# Learned estimates of DFT results for known or invented materials (not calculations)

At the ML-r²SCAN level, trigonal KNaTi4Sb2O12 in No. 159 shows an estimated band gap of 2.69 eV. At the ML-r²SCAN+rVV10 with HSE06 band edges level, a P-on-Mn antisite (P_Mn) in trigonal CaMnZnP2 in No. 156 (remark: further charges may be stable) shows a transition level above valence band (+1/0) of 0.64 eV. According to ML-r²SCAN+rVV10 with HSE06 band edges, Sr incorporated on the Ag sublattice (Sr_Ag) in tetragonal AgInGeTe4 in No. 82 (under the most favorable growth conditions for the defect) (remark: further charges may be stable) has a formation energy with Fermi level in mid gap of 1.77 eV. According to ML-r²SCAN+rVV10, Tl(0001) on top of Y2Si2O7(110) (thortveitite type) (remark: this method failed a lab check) has a work of separation of 0.48 J/m². At the ML-HSE level, tetragonal AsGa2S4 (100) in No. 126 (from the bulk band edges) shows an ionization energy of 6.98 eV. At the ML-r²SCAN+rVV10 with HSE06 band edges level, NiTiO3(0001) deposited on BaMg2P2(0001) shows a valence offset (film less substrate) of -2.44 eV. According to ML-HSE, rhombohedral BaCaNI in No. 160 has an electronic permittivity of 5.13. According to ML-r²SCAN+rVV10, amorphous As31Se39S30 (at.%) (remark: a learned potential made the glass) has a Young's modulus of 13.4 GPa. According to ML-r²SCAN+rVV10, amorphous SnO2–In2O3–GeO2 (67.1 mol% SnO2, 26.6 mol% In2O3, 6.3 mol% GeO2) (remark: a learned potential made the glass) has a formation energy of -1.76 eV/atom. At the ML-r²SCAN+rVV10 level, amorphous Mg59Sn23Si18 oxide (remark: a learned potential made the glass) shows a Young's modulus of 120 GPa. At the ML-RPBE level, monoclinic YPd3Si2 (010) in No. 12 shows an adsorption energy of H by RPBE of -0.36 eV. At the ML-r²SCAN level, trigonal AgCdInF6 in No. 163 shows a bulk modulus of 43.9 GPa. According to ML-r²SCAN on a learned potential's paths, interstitial Zn (Zn_i) diffusion in orthorhombic ZnGeAs2 in No. 19 (ion charge: 2, path: the easiest) has a migration barrier of 0.40 eV. At the ML-r²SCAN with HSE06 band edges level, Li on Zn's site in HgZnS2 in Pmn21 (in the growth that favours it most) (remark: further charges may be stable) shows a formation energy with Fermi level in mid gap of 0.07 eV. At the ML-DD-RSH-CAM level, N on Se's site in In2TeSe5 in P1 (remark: further charges may be stable) shows a transition level above valence band (0/-1) of 0.80 eV. According to ML-r²SCAN, zirconium in silver at 600 K has a free energy of segregation to grain boundaries of -0.14 eV. According to ML-r²SCAN+U, monoclinic Al14GaCo8Bi2B7O48 in No. 14 has a mean electron effective mass of 9.4 m_e. According to ML-r²SCAN, tetragonal KBaMnUO6 in No. 129 (T = 300 K) has an isotopically pure lattice thermal conductivity of 3.9 W/(m K). At the ML-r²SCAN+rVV10 level, hexagonal BN(0001) on top of GaGeTe(0001) (remark: this method failed a lab check) shows a work of separation of 0.28 J/m². At the ML-r²SCAN level, rhombohedral ScZr2B2N2 in No. 166 shows a mean linear thermal expansion at 300 K of 6.1 ppm/K. At the ML-r²SCAN+rVV10 level, ZnSe(110) on top of In2Se3(10-10) (remark: this method failed a lab check) shows a work of separation of 0.45 J/m². According to ML-r²SCAN, rhombohedral Sc2Ge3BiSe6IBr2 in No. 160 has a formation energy of -0.93 eV/atom. According to ML-r²SCAN+rVV10, amorphous Zn93B7 oxynitride with 74% N (remark: a learned potential made the glass) has a Young's modulus of 89 GPa. According to ML-r²SCAN, the (112) surface of Zr2CdTa in P4/mmm has a work function of 3.78 eV.